Machine-learning estimates, not calculations

When tetragonal Ni2B (101)/tetragonal Ta2Si (101) is calculated with ML-estimated r2SCAN+rVV10, the interface separation energy is 4.68 J/m2.
When cubic Rb2PtCl6 (110)/antifluorite Na2O (110) is calculated with ML-estimated r2SCAN+rVV10, the interface separation energy is 0.35 J/m2.
When cubic LaZn (111)/cubic PrB6 (111) is calculated with ML-estimated r2SCAN+rVV10, the interface separation energy is 1.9 J/m2.
We ran ML-estimated r2SCAN+rVV10 on cubic GaP (110)/cubic Cs2PbCl6 (110) and found that its interface separation energy is 0.51 J/m2.
We ran ML-estimated r2SCAN+rVV10 on Pca21 HfO2(110) on R-3m B(01-12) and found that its interface separation energy is 2.66 J/m2.
When hexagonal LaCu2 (10-10)/rhombohedral RbSmO2 (10-14) is calculated with ML-estimated r2SCAN+rVV10 (remark: this method failed a lab check: work of separation), the interface separation energy is 0.99 J/m2.
When fcc Co (111)/rhombohedral CaUO4 (01-12) is calculated with ML-estimated r2SCAN+rVV10 (remark: this method failed a lab check: work of separation), the interface separation energy is 1.85 J/m2.
When hexagonal Pt2Si3 (0001)/trigonal La2O2S (0001) is calculated with ML-estimated r2SCAN+rVV10 (remark: this method failed a lab check: work of separation), the interface separation energy is 1.95 J/m2.
When cubic Rb2Se (111)/cubic GaP (110) is calculated with ML-estimated r2SCAN+rVV10, the interface separation energy is 0.26 J/m2.
We ran ML-estimated r2SCAN+rVV10 on the interface between Ni (111) and TaN (110) (rock salt structure) (remark: this method has passed no lab check, and failed one on pairs that react) and found that its work of interfacial separation per unit area is 3.95 J/m2.
When hexagonal TaSi2 (10-10)/cubic ScF3 (110) is calculated with ML-estimated r2SCAN+rVV10 (remark: this method failed a lab check: work of separation), the interface separation energy is 1.06 J/m2.
When orthorhombic P (010)/trigonal CaMg2As2 (0001) is calculated with ML-estimated r2SCAN+rVV10, the interface separation energy is 0.59 J/m2.
We ran ML-estimated r2SCAN+rVV10 on fcc Ac (100)/fcc Cu (100) and found that its interface separation energy is 2.35 J/m2.
We ran ML-estimated r2SCAN+rVV10 on L12 HfIr3 (100)/rhombohedral KYS2 (10-11) (remark: this method failed a lab check: work of separation) and found that its interface separation energy is 1.66 J/m2.
We ran ML-estimated r2SCAN+rVV10 on cubic YMg (100)/monoclinic CoGe (110) and found that its interface separation energy is 3.19 J/m2.
When tetragonal CoSn2 (110)/hexagonal GaS (0001) is calculated with ML-estimated r2SCAN+rVV10 (remark: this method failed a lab check: work of separation), the interface separation energy is 0.28 J/m2.